Machine-learning estimates, not calculations

ML-HSE06 hybrid DFT gives a defect pair of a Cr interstitial defect and a Be atom occupying a Hf lattice site (Cr(i)–Be(Hf)) in m-hafnia (remark: shallow levels aren't counted) a (−1/−2) defect level above the top of the valence band of 4.46 eV.

estimated r2SCAN meta-GGA predicts that Sn diffusing interstitially in 4H-silicon carbide (space group P63mc) (net charge +4) has a migration barrier of 3.15 eV.